Machine-learning estimates, not calculations

estimated r²SCAN+rVV10 run on Ca(111)/NbGe2(10-10) interface finished: work of separation = 2.28 J/m²
estimated r²SCAN+rVV10 run on P63/mmc Ru(10-11) on P42/n Nb3Si(100) finished: work of separation = 5.13 J/m²
estimated r²SCAN+rVV10 run on P63/mmc Ti(0001) on Pnma Ca2SiO4(010) (remark: this method failed a lab check: work of separation) finished: work of separation = 1.53 J/m²
estimated r²SCAN+rVV10 run on Fm-3m RbF(100) on Fm-3m LaN(100) finished: work of separation = 0.26 J/m²